## Cd2TeSe (P-4m2, tetragonal), 300 K
ML-r2SCAN+rVV10 results
isotopically pure lattice thermal conductivity: 3.9 W/(m K)